Machine-learning estimates for possibly hypothetical materials.

crystal & space group & case & theory & remark & result \\
\hline
wakefieldite (yttrium orthovanadate) & - & titanium-on-vanadium substitution & an ML model of the study of a defect (r2SCAN, against HSE06's band edges, with one trapped carrier's self-interaction removed) & further charges may be stable & E$_{f}$(defect) at E$_{F}$ = (E$_{V}$ + E$_{C}$)/2 for the most favorable chemical potentials 1.0 eV \\
RbAgTe & P-1 & F on Te's site, in the growth that favours it most & ML-r2SCAN+rVV10 with HSE06 band edges & further charges may be stable & energy of defect formation with the Fermi level at the gap centre 2.0 eV \\
Hf3GeO8 & I-42m & interstitial H & an ML model of the study of a defect (r2SCAN, against HSE06's band edges) & further charges may be stable & E$_{f}$(defect) at E$_{F}$ = (E$_{V}$ + E$_{C}$)/2 for the most favorable chemical potentials 1.5 eV \\
SnO$_{2}$ (tin dioxide) & Fm$\bar{3}$m & interstitial tin, in the growth limit that most favours this defect & ML-r2SCAN with HSE06 band edges & further charges may be stable & energy of defect formation with the Fermi level at the gap centre 1.0 eV \\
La$_{2}$Pd$_{2}$O$_{5}$ & P4$_{2}$/m & terbium-on-lanthanum substitution, in the growth limit that most favours this defect & ML-r2SCAN with HSE06 band edges & further charges may be stable & energy of defect formation with the Fermi level at the gap centre 0.2 eV \\
Tb$_{3}$ONSe$_{2}$ & C2/m & fluorine-on-selenium substitution, in the growth limit that most favours this defect & ML-r2SCAN with HSE06 band edges & further charges may be stable & energy of defect formation with the Fermi level at the gap centre 0.1 eV \\
Bi$_{4}$As$_{2}$S$_{3}$ & P$\bar{3}$m1 & gold in an interstitial position & an ML model of the study of a defect (r2SCAN+rVV10, against HSE06's band edges) & further charges may be stable & E$_{f}$(defect) at E$_{F}$ = (E$_{V}$ + E$_{C}$)/2 for the most favorable chemical potentials 0.2 eV \\
PbDyCuSe$_{3}$ & Pnma & phosphorus-on-selenium substitution & an ML model of the study of a defect (r2SCAN, against HSE06's band edges) & further charges may be stable & E$_{f}$(defect) at E$_{F}$ = (E$_{V}$ + E$_{C}$)/2 for the most favorable chemical potentials 0.6 eV \\
CrO3 & Pna21 & interstitial O, in the growth that favours it most & ML-r2SCAN with HSE06 band edges & further charges may be stable & energy of defect formation with the Fermi level at the gap centre 1.8 eV \\
Mg2CdSi2PdSe5 & Pmn21 & interstitial Na & an ML model of the study of a defect (r2SCAN, against HSE06's band edges) & further charges may be stable & E$_{f}$(defect) at E$_{F}$ = (E$_{V}$ + E$_{C}$)/2 for the most favorable chemical potentials 1.0 eV \\
Ba$_{2}$Mg(BO$_{3}$)$_{2}$ & R$\bar{3}$m & silicon-on-boron substitution, in the growth limit that most favours this defect & ML-r2SCAN with HSE06 band edges & further charges may be stable & energy of defect formation with the Fermi level at the gap centre 2.3 eV \\
Zn4Fe19O32 & Cm & Cl on O's site, in the growth that favours it most & ML-r2SCAN with HSE06 band edges & further charges may be stable & energy of defect formation with the Fermi level at the gap centre 1.4 eV \\
matlockite-type neodymium oxychloride & - & rhodium-on-neodymium substitution, in the growth limit that most favours this defect & ML-r2SCAN with HSE06 band edges & further charges may be stable & energy of defect formation with the Fermi level at the gap centre 1.7 eV \\
BaCuSF & P4/nmm & Dy on Ba's site, in the growth that favours it most & ML-r2SCAN with HSE06 band edges & further charges may be stable & energy of defect formation with the Fermi level at the gap centre 1.9 eV \\
CsCa4Nb5WO20 & P-1 & Ca on Cs's site, in the growth that favours it most & ML-r2SCAN with HSE06 band edges & further charges may be stable & energy of defect formation with the Fermi level at the gap centre -0.4 eV \\
Mg$_{3}$ZnO$_{4}$ & P4/mmm & copper-on-zinc substitution, in the growth limit that most favours this defect & ML-r2SCAN with HSE06 band edges & further charges may be stable & energy of defect formation with the Fermi level at the gap centre 0.2 eV \\
SnS$_{2}$ (tin disulfide) & R$\bar{3}$m & aluminum-on-tin substitution, in the growth limit that most favours this defect & ML-r2SCAN+rVV10 with HSE06 band edges & further charges may be stable & energy of defect formation with the Fermi level at the gap centre 0.8 eV \\
Ta$_{4}$Co$_{5}$As$_{5}$ & I$\bar{4}$ & silicon-on-arsenic substitution, in the growth limit that most favours this defect & ML-r2SCAN with HSE06 band edges & further charges may be stable & energy of defect formation with the Fermi level at the gap centre 0.8 eV \\
In$_{6}$Al$_{6}$SbAs$_{11}$ & P222$_{1}$ & hydrogen in an interstitial position & an ML model of the study of a defect (r2SCAN+rVV10, against HSE06's band edges) & further charges may be stable & E$_{f}$(defect) at E$_{F}$ = (E$_{V}$ + E$_{C}$)/2 for the most favorable chemical potentials 1.8 eV \\
Be$_{2}$Si$_{2}$AsP$_{3}$ & C2 & hydrogen in an interstitial position & an ML model of the study of a defect (r2SCAN, against HSE06's band edges) & further charges may be stable & E$_{f}$(defect) at E$_{F}$ = (E$_{V}$ + E$_{C}$)/2 for the most favorable chemical potentials 1.9 eV \\
In$_{3}$Cu$_{3}$Mo$_{16}$Se$_{6}$S$_{31}$ & Imm2 & erbium-on-indium substitution, in the growth limit that most favours this defect & ML-r2SCAN+rVV10 with HSE06 band edges & further charges may be stable & energy of defect formation with the Fermi level at the gap centre 0.9 eV \\
Mg$_{3}$HgTe$_{4}$ & P$\bar{4}$3m & silver-on-magnesium substitution & an ML model of the study of a defect (r2SCAN+rVV10, against HSE06's band edges, with one trapped carrier's self-interaction removed) & further charges may be stable & E$_{f}$(defect) at E$_{F}$ = (E$_{V}$ + E$_{C}$)/2 for the most favorable chemical potentials 0.5 eV \\
Hg$_{2}$BeS$_{3}$ & Cmc2$_{1}$ & sulfur antisite on the mercury site, in the growth limit that most favours this defect & ML-r2SCAN+rVV10 with HSE06 band edges & further charges may be stable & energy of defect formation with the Fermi level at the gap centre 1.6 eV \\
Ga$_{2}$O$_{3}$ (gallium(III) oxide) & C2/m & iron-on-gallium substitution, in the growth limit that most favours this defect & ML-r2SCAN with HSE06 band edges & further charges may be stable & energy of defect formation with the Fermi level at the gap centre 0.3 eV \\
SrMgP$_{3}$O$_{2}$N$_{5}$ & P2$_{1}$/c & iron in an interstitial position, in the growth limit that most favours this defect & ML-r2SCAN with HSE06 band edges & further charges may be stable & energy of defect formation with the Fermi level at the gap centre 3.9 eV \\
AgInGeTe4 & I-4 & V on In's site, in the growth that favours it most & ML-r2SCAN+rVV10 with HSE06 band edges & further charges may be stable & energy of defect formation with the Fermi level at the gap centre 0.8 eV \\
AgSbSe$_{2}$ (silver antimony selenide) & R$\bar{3}$m & selenium antisite on the antimony site, in the growth limit that most favours this defect & ML-r2SCAN with HSE06 band edges & further charges may be stable & energy of defect formation with the Fermi level at the gap centre 0.7 eV \\
Sm$_{2}$Ti$_{2}$O$_{5}$S$_{2}$ & I4/mmm & nitrogen-on-sulfur substitution, in the growth limit that most favours this defect & ML-r2SCAN with HSE06 band edges & further charges may be stable & energy of defect formation with the Fermi level at the gap centre 2.7 eV \\
La$_{2}$NHCl$_{2}$ & Ibam & neodymium-on-lanthanum substitution & an ML model of the study of a defect (r2SCAN, against HSE06's band edges) & further charges may be stable & E$_{f}$(defect) at E$_{F}$ = (E$_{V}$ + E$_{C}$)/2 for the most favorable chemical potentials 0.2 eV \\
Cs3Lu(PO4)2 & P21 & Lu on Cs's site, in the growth that favours it most & ML-r2SCAN with HSE06 band edges & further charges may be stable & energy of defect formation with the Fermi level at the gap centre 1.7 eV \\
Al$_{4}$As$_{3}$N & P$\bar{4}$3m & nitrogen antisite on the arsenic site, in the growth limit that most favours this defect & ML-r2SCAN with HSE06 band edges & further charges may be stable & energy of defect formation with the Fermi level at the gap centre 1.5 eV \\
InAl$_{2}$Sb$_{3}$ & Cc & hydrogen in an interstitial position & an ML model of the study of a defect (r2SCAN+rVV10, against HSE06's band edges) & further charges may be stable & E$_{f}$(defect) at E$_{F}$ = (E$_{V}$ + E$_{C}$)/2 for the most favorable chemical potentials 1.6 eV \\